Estimates, from a fitted model

For each compound: ML-estimated direct gap [eV]; ML-estimated Debye temperature θ_D [kelvins]; ML-estimated band gap [eV]
Mo$_{2}$VLa$_{2}$Ca$_{5}$N$_{11}$ = 2.5, 420, 2.05
CrNbEuPO$_{7}$ = 1.9, 420, 1.79
S$_{2}$Sr$_{2}$Te$_{2}$Zr = 0.8, 230, 0.96
AgDySrSe$_{3}$ = 2.4, 220, 2.14
SnS$_{0.64}$Se$_{0.36}$ = 1.1, 210, 1.01
RbHo3S5 = 2.8, 250, 2.54
BiNa$_{3}$Se$_{3}$ = 2.0, 190, 1.51
Al$_{1.9}$Fe$_{0.1}$O$_{3}$ = 4.3, 900, 4.67